Estimates for ideal, clean interfaces

- tetragonal AgLaOS(001) deposited on half-Heusler ThNiSn(100): ML-estimated r²SCAN+rVV10 work of separation 1.87 J m⁻²
- Al(111)–Sc-ended ScB2(11−21) interface: ML-estimated r²SCAN+rVV10 (remark: this method has passed no lab check, and failed one on pairs that react) work of separation 1.97 J m⁻²
- Fm-3m Cu(100) on Fd-3m ScNi2(100): ML-estimated r²SCAN+rVV10 work of separation 3.81 J m⁻²
- Fm-3m LaBi(100) on P42/mnm MgSb2O6(100): ML-estimated r²SCAN+rVV10 (remark: this method failed a lab check: work of separation) work of separation 1.68 J m⁻²
- hexagonal MoP(10-10) deposited on α-Co2Si(101): ML-estimated r²SCAN+rVV10 work of separation 3.95 J m⁻²
- α-Al(111) deposited on hexagonal Sc5Si3(10-10): ML-estimated r²SCAN+rVV10 work of separation 2.48 J m⁻²
- hexagonal AuSn(0001) deposited on hexagonal Na3As(0001): ML-estimated r²SCAN+rVV10 (remark: this method failed a lab check: work of separation) work of separation 1.84 J m⁻²
- tetragonal CaMoO4(101) deposited on rhombohedral CaUO4(01-12): ML-estimated r²SCAN+rVV10 work of separation 0.7 J m⁻²
- orthorhombic PbBr2(001) deposited on cubic K2Pt(111): ML-estimated r²SCAN+rVV10 work of separation 0.58 J m⁻²
- face-centered cubic Pd(100) deposited on β-Mn-type Mo3Al2C(100): ML-estimated r²SCAN+rVV10 work of separation 4.45 J m⁻²
- cubic MgSe(100) deposited on tetragonal BiOF(001): ML-estimated r²SCAN+rVV10 work of separation 1.13 J m⁻²
- Fm-3m SnF3(110) on F-43m CdSe(110): ML-estimated r²SCAN+rVV10 work of separation 0.33 J m⁻²
- α-Al(100) deposited on cubic Nb3Ge(100): ML-estimated r²SCAN+rVV10 work of separation 3.93 J m⁻²
- hexagonal Pt2Si3(0001) deposited on rhombohedral KHoS2(0001): ML-estimated r²SCAN+rVV10 (remark: this method failed a lab check: work of separation) work of separation 0.51 J m⁻²
- zircon GdVO4(100) deposited on wurtzite-stannite Cu2HgSiSe4(110): ML-estimated r²SCAN+rVV10 work of separation 0.34 J m⁻²
- I4/mmm In(001) on Cmce P(010): ML-estimated r²SCAN+rVV10 (remark: this method failed a lab check: work of separation) work of separation 0.47 J m⁻²
- Cr(110)–NaCl(110) interface: ML-estimated r²SCAN+rVV10 (remark: this method failed a lab check: a work of adhesion's change between two substrates) work of separation 0.73 J m⁻²
- orthorhombic ZrTe5(021) deposited on hexagonal NbB2(0001): ML-estimated r²SCAN+rVV10 work of separation 2.41 J m⁻²
- Cr(110)–BeAl2O4(101) interface: ML-estimated r²SCAN+rVV10 (remark: this method failed a lab check: a work of adhesion's change between two substrates) work of separation 1.57 J m⁻²
- P63/mmc Hf(10-11) on Pm-3m CsCl(110): ML-estimated r²SCAN+rVV10 (remark: this method failed a lab check: work of separation) work of separation 0.8 J m⁻²
- A15 Nb3Au(100) deposited on B2 ThTe(110): ML-estimated r²SCAN+rVV10 work of separation 2.51 J m⁻²
- delafossite PtCoO2(01-12) deposited on tetragonal Ti2N(110): ML-estimated r²SCAN+rVV10 work of separation 4.45 J m⁻²
- P6/mmm LaCu2(0001) on C2/c GdNbO4(010): ML-estimated r²SCAN+rVV10 (remark: this method failed a lab check: work of separation) work of separation 1.33 J m⁻²
- α-Ta(111) deposited on hexagonal ScB2(0001): ML-estimated r²SCAN+rVV10 work of separation 5.63 J m⁻²